Machine-learning estimates, not calculations

## cubic Y2O3 (Ia-3), interstitial K next to interstitial K
ML-HSE06 results
binding energy (positive if they attract) (Fermi level at the conduction band's bottom): 0.18 eV